Estimates, from a fitted model

Columns: ML-estimated lattice parameter a [ångströms]; ML-estimated Debye temperature [kelvins]
Li₂NdAs (space group Fm3̄m, No. 225), 6.285, 311
KTlO₂ (space group R3̄m, No. 166), 3.516, 287
Cu₃Sb₀.₅Sn₀.₅S₄ (space group I4̄2m, No. 121), 6.104, 290
Y₀.₂Tb₀.₈ZnO₃ (space group P6₃cm, No. 185), 7.48, 433
Dy4PtZn (space group F-43m), 13.27, 205
FeCoAsO (space group P4/nmm, No. 129), 3.806, 367
CePt₃B₀.₉Si₀.₁ (space group P4mm, No. 99), 4.098, 237
Ag₂HgSnS₀.₃₇Se₃.₆₃ (space group I4̄, No. 82), 6.62, 151